Estimated by a model fitted to DFT

When PrOI(001)/SnSe(100) (Pnma) is calculated with ML-r2SCAN+rVV10, the interfacial work of separation is 0.21 J m⁻².